{"formula": "MgSe", "sg": "No. 216", "case": "calculated at 300 K", "xc": "ML-r2SCAN+rVV10", "isotopically pure lattice thermal conductivity [W/(m·K)]": 29}
{"formula": "PdGeS4", "sg": "R-3m", "case": "temperature: 300", "xc": "ML-r2SCAN+rVV10", "directionally averaged lattice thermal conductivity κ_l at 300 K for a monoisotopic composition (Peierls–Boltzmann equation, r2SCAN) [W/(m·K)]": 31}